vanadium magnesium boride VMgB (No. 189); ML-r²SCAN; ε2^inter(2 eV) 22.5
chromium manganese carbide Cr2Mn3C2 (No. 15); ML-r²SCAN; cohesion energy 4.50 eV per atom
cadmium beryllium sulfide CdBeS2 (No. 122); ML-r²SCAN; hydrostatic piezoelectric strain coefficient (magnitude) 0.04 pC/N
erbium scandium nickel germanide ErSc2Ni4Ge4 (No. 187); ML-r²SCAN; spectral width of the indefinite-permittivity range 0.000 eV